Compound	Space group	Method	Elastic stiffness C11 [GPa]
Si2MnAu	P4/mmm	ML-DFT-r2SCAN	201
SnZnSb	P4/nmm	ML-r2SCAN+rVV10	86
SrLa4Mn3Si8	Pmc21	ML-DFT-r2SCAN	151
CdTiIr4Al2	P4/mmm	ML-DFT-r2SCAN	393
ordered TlAs0.5P0.5	R3m	ML-DFT-r2SCAN	68
Ca5N3	C2/c	ML-DFT-r2SCAN	116
BaCoRuAl2	I-4m2	ML-DFT-r2SCAN	128
VNi3Sn3B4H4O17	C2	ML-r2SCAN+U	257
AlTa4Fe5	P4/mmm	ML-DFT-r2SCAN	320
Cs2TiGeS5	R3	ML-DFT-r2SCAN	43
Ta3Rh2Si3	Cmcm	ML-DFT-r2SCAN	376
Mn3Fe4HgSb4Te12	P1	ML-r2SCAN+rVV10	78
Zr2MgZnS	P4/mmm	ML-DFT-r2SCAN	181
K2P2O6	Immm	ML-r2SCAN+rVV10	62
Zr3Ir2AlZnGa2	Amm2	ML-DFT-r2SCAN	213
RaCl2	Fm-3m	ML-r2SCAN+rVV10	53